Q: What does ML-r2SCAN meta-GGA give for Ga$_2$IrSc$_2$ (P4/mbm)?
A: The elastic constant (C12) is 83 GPa.